Values estimated by a neural network for possibly hypothetical materials (not simulated directly)

BaMn2Am2O7 (space group I4/mmm) | ML-r2SCAN, quasi-harmonic to first order | αV/3 at 300 K (r2SCAN): 11.4 ×10⁻⁶ K⁻¹
Fe2GaAl(AsO4)4 (space group C2) | ML-HSE06 | predicted energy band gap: 4.48 eV
a-Al2O3–Mg3La interface | ML-r2SCAN (remark: a learned potential made the glass; this method failed a lab check) | effective gate work function φm,eff: 3.38 eV
La7Y7Ni4Pt17 (space group P63mc) | ML-r2SCAN | heat of formation: -1.13 eV per atom
amorphous Mg42Co30Zr28 | ML-r2SCAN (remark: a learned potential made the glass) | material density: 4.69 g/cc
AlZr2S4 (space group P63cm) | ML-HSE06 | predicted energy band gap: 0.00 eV
Sc5Ru4Ge (space group R-3m) | ML-r2SCAN | predicted energy band gap: 0.00 eV
amorphous (TeO2)0.591(SiO2)0.333(Bi2O3)0.075 | ML-r2SCAN+rVV10 (remark: a learned potential made the glass) | E: 49.7 GPa
amorphous B0.37Si0.32Y0.31O0.918N0.494 | ML-r2SCAN+rVV10 (remark: a learned potential made the glass) | formation energy E_f: -2.44 eV per atom
BaOC (101) (space group I4/mmm), from the bulk band edges | ML-r2SCAN | VBM depth below vacuum: 3.18 eV
amorphous Sb35As19Te29S17 | ML-r2SCAN+rVV10 (remark: a learned potential made the glass) | E: 22.4 GPa
amorphous Al18Ge64Te18 | an ML model of a learned potential | mass density ρm: 4.72 g/cc
Ca3P4 (space group P4/m) | ML-r2SCAN | G: 36.4 GPa
RhZr2 (10-10) (space group P-3m1) | ML-r2SCAN | electron work function: 3.39 eV
Zr2Ag (space group Cmcm) | ML-r2SCAN | compression modulus: 102 GPa
Sc4GeN2S (space group P-6m2) | ML-r2SCAN | ωp: 3.77 eV